Crystal & Space group & Theory & Interband contribution to ε2 at 0.75 eV \\
\hline
Ca6Mn5Zn7 & P63/mcm & ML-r2SCAN & 56 \\